4H-SiC(0001) contacted by YPb3
functional: ML-r2SCAN
interface energy: 1.28 J/m²

silicon(111) contacted by Pd3Sn, with segregated Se
functional: ML-r2SCAN
interface energy: -0.02 J/m²